Calculated results with some random noise added

approximate HSE06 run on alpha-GaN, substitutional B impurity at the Ga site neighboring a substitutional Zn impurity at the Ga site finished: Eb (n-type limit, EF = Ec, > 0 is attractive) = -0.07 eV
approximate HSE06 run on 2H-WSe2, substitutional O impurity at the Se site neighboring a substitutional Re impurity at the W site (remark: the donor level of Re_W is probably too deep) finished: Eb ((O_Se–Re_W) (q = +1) formed from O_Se (q = 0) + Re_W (q = +1), > 0 is attractive) = -0.8 eV